At the ML model of the study of adsorption in HSE06 (starting from r2SCAN's structures) level, the OMo3(110) surface (Fm-3m) shows a HSE06 adsorption energy of O of -1.5 eV.
At the ML-r2SCAN+rVV10 level, Ru (0001) (P63/mmc) on Li2Te (111) (Fm-3m) (remark: this method failed a lab check) shows a work of separation of 1.1 J m⁻².
At the ML-r2SCAN with HSE06 band edges level, the interface between Ti2Pd and GaAs (001) (remark: this method failed a lab check) shows an n-type SBH of 0.5 eV.
According to ML-HSE06 + SOC, the Cd0.3125Zn0.6875Se/Cd0.1875Zn0.8125Se interface (substrate: Zn0.0625Cd0.9375S(001)) (remark: this method failed a lab check) has a valence band discontinuity ΔEv (positive if higher in Zn0.6875Cd0.3125Se) of 0.0 eV.
According to ML-r2SCAN with HSE06 band edges, a Dy atom occupying a Ca lattice site in CaNiO2 (Pmc21) (growth conditions most conducive to defect formation) (remark: further charges may be stable) has a defect formation energy at mid-gap of 0.5 eV.
At the ML-DFT-r2SCAN level, La8Mg16Ru3Pt4Rh2 (P-4m2) shows a compression modulus of 64 GPa.
According to ML-r2SCAN+rVV10 with HSE06 band edges, Nb on Ca's site in Ca6Bi2MnP (P21/c) (remark: further charges may be stable) has an acceptor level (0/-) above Ev of 1.0 eV.
At the ML model of the study of adsorption in HSE06 (starting from r2SCAN's structures) level, the Ag5CuSe4(114) surface (Immm) shows a HSE06 adsorption energy of H of -0.1 eV.
According to ML-r2SCAN and r2SCAN+rVV10, SmNi2Ag3Sb2S8 (P-1) has an optical permittivity ε_opt of 10.
At the ML-DFT-r2SCAN level, MnCu8Sn2 (Immm) shows a plasma energy ħω_p of 5.0 eV.
At the ML-r2SCAN+rVV10 level, Ba7Y7MgIn14 (I4/mmm) shows a ΔHf of -0.5 eV/atom.
At the ML-DFT-HSE06 level, Ba2PbWO6 (P4/mmm) shows a ΔHf of -2.3 eV/atom.
At the ML-DFT-r2SCAN level, the (100) surface of GeSeF2 (Pna21) shows a surface energy γ of 0.1 J m⁻².
According to ML-HSE06 + SOC, the AlP0.0625As0.9375/Ge interface (substrate: GaAs(001)) (remark: this method failed a lab check) has a valence band discontinuity ΔEv (positive if higher in AlAs0.9375P0.0625) of -1.3 eV.
At the ML-r2SCAN, without spin-orbit coupling, over all directions level, LuInO3 (P63cm) shows a CBM effective mass of 0.4 m_e.
At the ML-r2SCAN+rVV10 with HSE06 band edges level, Fm-3m TbN(100) on R-3 MgPdF6(01-12) (remark: 4f levels left out) shows a valence band discontinuity ΔEv (positive if higher in TbN) of 3.2 eV.
According to ML-DFT-r2SCAN, Ca2GaO2(AlO3) (Ima2) has a G-modulus of 79 GPa.
According to ML-r2SCAN+rVV10, Nb5Si3 (100) (I4/mcm) on AgAlS2 (103) (I-42d) (remark: this method failed a lab check) has a work of separation of 2.5 J m⁻².
According to ML-DFT-r2SCAN, LuAu2Cd (Fm-3m) has a ΔHf of -0.7 eV/atom.
At the ML-r2SCAN, quasi-harmonic to first order level, Y9Hf4Mg3N5 (P1) shows an average linear CTE at 300 K (r2SCAN) of 9 ppm/°C.
According to ML-r2SCAN+D4, the (001) surface of Na3Fe2S4 (Pnma) has an ionization energy of 4.0 eV.
According to ML-r2SCAN+rVV10 with HSE06 band edges, P4/mmm TiAlN2(001) [rock salt (100)] on Fm-3m TeSe(100) (remark: this method failed a lab check) has an n-type SBH of 0.2 eV.
According to ML-r2SCAN+rVV10 with HSE06 band edges, Pnma SrHfO3(010) on F-43m GaAs(100), fit 4 has a valence band discontinuity ΔEv (positive if higher in SrHfO3) of -2.7 eV.
At the ML-HSE06 + SOC level, the Al0.3125In0.6875As/In0.75Al0.125Ga0.125As0.8125Sb0.1875 interface (substrate: InP(110)) (remark: this method failed a lab check) shows a valence band discontinuity ΔEv (positive if higher in In0.6875Al0.3125As) of -0.4 eV.
At the ML-DFT-r2SCAN level, glassy Hf0.38La0.34Zr0.19W0.09O1.4N0.35 (remark: a learned potential made the glass) shows an εs of 23.
At the ML-r2SCAN+rVV10 level, the Ba3N(10-11) surface (P63/mcm) shows a vacuum work function of 2.4 eV.
According to ML-DFT-HSE06, the (101) surface of C9H7BaO7 (P-1) (from the bulk band edges) has an ionization energy of 7.0 eV.
According to ML-DFT-r2SCAN, AgPbSnNiS4 (Pmmm) has a ΔHf of -0.4 eV/atom.
At the ML-DFT-r2SCAN level, Tc3Ge (P42/mnm) shows a ρ(300 K) of 94 μΩ cm.
According to ML-r2SCAN with HSE06 band edges, C on O's site in Ge3O4 (P42/mbc) (in the growth that favours it most) (remark: further charges may be stable) has a defect formation energy at mid-gap of 2.6 eV.
At the ML-r2SCAN+rVV10 level, amorphous Hf43Ti26Y21Si10 oxide (remark: a learned potential made the glass) shows a formation energy per atom (E_form) of -3.6 eV/atom.
At the ML-DFT-r2SCAN level, CdMg7O8 (P3m1) shows an average LTC at 300 K excluding isotope scattering, from r2SCAN Boltzmann transport calculations of 30 W/m-K.